Estimated by a model fitted to DFT

Pnma Ir2Si(100) on R-3m RbLuS2(0001) | ML-r2SCAN+rVV10 (remark: this method failed a lab check: work of separation) | work of separation 0.44 J/m²
ScSi (111) on cubic La (100) | ML-r2SCAN+rVV10 | work of separation 1.92 J/m²
Li (110) on Pt2Te3 (0001) | ML-r2SCAN+rVV10 | work of separation 1.5 J/m²
CoSi (100) on CaS (100) | ML-r2SCAN+rVV10 (remark: this method failed a lab check: work of separation) | work of separation 0.84 J/m²
In (101) on a V-terminated V3Si (111) substrate | ML-r2SCAN+rVV10 (remark: this method has passed no lab check, and failed one on pairs that react) | work of separation 2.89 J/m²
V (110) on Ru4Si3 (010) | ML-r2SCAN+rVV10 | work of separation 5.7 J/m²
Fm-3m HgPo(110) on P63/mmc Ta2AlC(0001) | ML-r2SCAN+rVV10 | work of separation 2.86 J/m²
Ni3P (100) on PrMg (100) | ML-r2SCAN+rVV10 | work of separation 3.42 J/m²
Im-3m Cr(111) on P63/mmc NiAs(10-10) | ML-r2SCAN+rVV10 | work of separation 3.73 J/m²
PtSi (101) on GdScO3 (001) | ML-r2SCAN+rVV10 (remark: this method failed a lab check: work of separation) | work of separation 1.6 J/m²
TiSi (001) on Hf5Ge3 (10-11) | ML-r2SCAN+rVV10 | work of separation 3 J/m²
Fm-3m DyH2(111) on Pm-3n Nb3Pt(111) | ML-r2SCAN+rVV10 | work of separation 2.84 J/m²
1T'-MoTe2 (001) on Nb5Se4 (100) | ML-r2SCAN+rVV10 | work of separation 0.2 J/m²
P-62m TaN(11-20) on Im-3m K(110) | ML-r2SCAN+rVV10 | work of separation 1.24 J/m²
La2O2S (0001) on GaS (0001) | ML-r2SCAN+rVV10 | work of separation 0.32 J/m²
PrScO3 (101) on Ba2MgWO6 (100) | ML-r2SCAN+rVV10 | work of separation 2.51 J/m²
CoPt (001) on V2AlC (10-10) | ML-r2SCAN+rVV10 | work of separation 3.22 J/m²
LaPd3 (100) on PdSi (011) | ML-r2SCAN+rVV10 | work of separation 3.42 J/m²
CdCl2 (0001) on ZrS2 (0001) | ML-r2SCAN+rVV10 | work of separation 0.24 J/m²
P4/mmm TiAl(110) on Pm-3m HfIr3(111) | ML-r2SCAN+rVV10 | work of separation 4.74 J/m²
Nb4AlC3 (0001) on Ba3P2O8 (01-15) | ML-r2SCAN+rVV10 (remark: this method failed a lab check: work of separation) | work of separation 1.15 J/m²
rhombohedral BaTiO3 (11-20) on CuScO2 (11-22) | ML-r2SCAN+rVV10 | work of separation 1.75 J/m²
bcc W (111) on InAs (111)A | ML-r2SCAN+rVV10 (remark: this method failed a lab check: work of separation) | work of separation 2.91 J/m²
Cr2O3 (0001) on InAs (111)A | ML-r2SCAN+rVV10 | work of separation 1.05 J/m²